# Predictions of a model fitted to DFT

Calculations on Cd₂₁Sc₂Mg₃Te₄₈S₄ [P1̄] (300 K) with ML-r2SCAN+rVV10 yield a phonon thermal conductivity of the isotopically pure crystal of 0.62 W/(m K).
With ML-r2SCAN+rVV10, we obtain for Bi₂O₂Se [R3̄m] (300 K) a phonon thermal conductivity of the isotopically pure crystal of 2.26 W/(m K).
Calculations on AlMgAgTe₃ [Cm] with ML-r2SCAN+rVV10 yield a mean κ_lat at 300 K with no phonon–isotope scattering (r2SCAN phonon BTE) of 2.26 W/(m K).
Calculations on BiI [C2/m] (temperature: 300) with ML-r2SCAN+rVV10 yield a mean κ_lat at 300 K with no phonon–isotope scattering (r2SCAN phonon BTE) of 0.78 W/(m K).
With ML-DFT-r2SCAN, we obtain for W₂MgO₆ [P4₂/mnm] (temperature: 300) a mean κ_lat at 300 K with no phonon–isotope scattering (r2SCAN phonon BTE) of 10.3 W/(m K).
With ML-DFT-r2SCAN, we obtain for SnSrBaO₄ [Cmcm] (300 K) a phonon thermal conductivity of the isotopically pure crystal of 3.8 W/(m K).
With ML-r2SCAN+U, we obtain for VAgNO₅ [P2₁/c] (300 K) a phonon thermal conductivity of the isotopically pure crystal of 1.13 W/(m K).
Calculations on BeInAsTe [R3m] (temperature: 300) with ML-r2SCAN+rVV10 yield a mean κ_lat at 300 K with no phonon–isotope scattering (r2SCAN phonon BTE) of 20.7 W/(m K).
With ML-DFT-r2SCAN, we obtain for Rb₂KGe₃B₉O₂₁ [Pmc2₁] (300 K) a phonon thermal conductivity of the isotopically pure crystal of 1.21 W/(m K).
With ML-DFT-r2SCAN, we obtain for Be₆SiP₂S [P4̄m2] (300 K) a phonon thermal conductivity of the isotopically pure crystal of 17.5 W/(m K).
With ML-DFT-r2SCAN, we obtain for Cs2AgPO4 [P21/m] (at 300 K) a phonon thermal conductivity of the isotopically pure crystal of 0.69 W/(m K).
With ML-DFT-r2SCAN, we obtain for TiZrMgSrN₄ [P1̄] (300 K) a phonon thermal conductivity of the isotopically pure crystal of 5.1 W/(m K).
Calculations on TiHf₂N₂O₃ [P6₃] (300 K) with ML-DFT-r2SCAN yield a phonon thermal conductivity of the isotopically pure crystal of 7.4 W/(m K).
Calculations on CdAsP [P4₁2₁2] (300 K) with ML-r2SCAN+rVV10 yield a phonon thermal conductivity of the isotopically pure crystal of 4.7 W/(m K).
Calculations on Rb4Bi2Te3Se11 [P21/c] with ML-r2SCAN+rVV10 yield a mean κ_lat at 300 K with no phonon–isotope scattering (r2SCAN phonon BTE) of 0.39 W/(m K).
Calculations on KNaSn2I6 [R3] (at 300 K) with ML-r2SCAN+rVV10 yield a phonon thermal conductivity of the isotopically pure crystal of 0.35 W/(m K).